Learned estimates of DFT results (not calculations).

ML-r2SCAN with hybrid band edges run on a-Si0.7Al0.3N1.23/GaN interface (remark: a learned potential made the glass; this method failed a lab check) finished: ΔEc (Si0.7Al0.3N1.23 relative to GaN) = 1.80 eV
ML-r²SCAN run on W2AlB2 (Pmmn) finished: predicted band-gap energy = 0.00 eV